* AuPaCl6 [P-1, triclinic]: ML-r2SCAN+rVV10 frequency of the highest longitudinal optical (LO) mode at the Γ point 364 cm-1
* ZnBiO2H [P21/m, monoclinic]: ML-r²SCAN frequency of the highest longitudinal optical (LO) mode at the Γ point 3261 cm-1